| Crystal | Symmetry | System | Functional | Remark | Result |
|---|---|---|---|---|---|
| Cu₃Au(111)/BeO(10−10) interface | - | - | ML-r2SCAN+rVV10 with HSE06 band edges | - | n-type barrier height 5.48 eV |
| Co3C | P6322 | neutral C vacancy, C-rich | ML-r²SCAN | - | defect formation enthalpy ΔH_f -0.02 eV |
| trigonal ScTiNb₄ | P-3m1, No. 164 | (0001) surface plane | ML-GGA-PBEsol | - | specific surface energy 1.98 J/m² |
| rhombohedral Cd₂TeBr₂ | R3, No. 146 | - | ML-r2SCAN+rVV10 | - | shear modulus 6.6 GPa |
| orthorhombic K₂Se₃ | Cmc2₁, No. 36 | Kᵢ diffusion, ion charge: 1, path: the easiest | ML-HSE06 on a learned potential's paths | - | diffusion energy barrier 0.22 eV |
| hexagonal Cu₅O₆ | P6/m, No. 175 | - | ML-HSE | - | predicted energy band gap 0.00 eV |
| CoTl on amorphous SiO2 | - | - | ML-r²SCAN | a learned potential made the glass; this method failed a lab check | Φ_m,eff 3.76 eV |
| TaSbO4 | Pc | - | ML-r²SCAN | - | predicted energy band gap 3.08 eV |